# Machine-learning estimates for materials that may not exist

We ran ML-r2SCAN+rVV10 on trigonal RhLiRb2Br6 (P-3m1) and found that its effective mass of a hole (m*_h) is 3.1 m₀.
We ran ML-r2SCAN+rVV10 on Tl2HfI2Br4 (C2/m) and found that its effective mass of a hole (m*_h) is 1.2 m₀.
We ran ML-r2SCAN on tetragonal AlLiSi2As4 (I-4) and found that its effective mass of a hole (m*_h) is 0.4 m₀.
We ran ML-r2SCAN on trigonal TcLiKF6 (P-31c) and found that its effective mass of a hole (m*_h) is 41 m₀.